These calculated values have been blurred a little, so none is exact.

In approximate hybrid DFT (HSE06), the metastable (0/1-) defect level below the bottom of the conduction band associated with a nearest-neighbor Ga_Mg–Li_Mg pair in magnesium monoxide is 0.49 eV.
The approximate hybrid DFT (HSE06) result for the metastable (0/1-) defect level below the bottom of the conduction band of a nearest-neighbor Mg_Al–V_La pair in rhombohedral perovskite lanthanum aluminium oxide (remark: the host may rearrange around Mg_Al–v_La(0)) is about 4.03 eV.
Approximate hybrid DFT (HSE06) metastable (2+/1+) defect level below the bottom of the conduction band for a nearest-neighbor Mo_In–V_In pair in bixbyite diindium trioxide (Ia-3): 1.40 eV.
The short answer is that the approximate hybrid DFT (HSE06) metastable (0/1-) defect level below the bottom of the conduction band for La on Hf's site next to N on O's site in monoclinic HfO2 (P21/c) (remark: La_Hf–N_O(0) has rearranged away from the named sites; the host may rearrange around La_Hf–N_O(0)) is 3.6 eV.
The approximate hybrid DFT (HSE06) metastable (3+/2+) defect level below the bottom of the conduction band for Y on Sn's site next to a vacancy of O in alpha-SnO (P4/nmm) (remark: Y_Sn–v_O(+3) has rearranged away from the named sites) is about 0.51 eV.
Modelling W on Hf's site next to interstitial O in monoclinic HfO2 (P21/c) (remark: W_Hf–O_i(+2) is lower with its parts further apart) with approximate hybrid DFT (HSE06), one finds that the metastable (2+/1+) defect level below the bottom of the conduction band is about 3.51 eV.
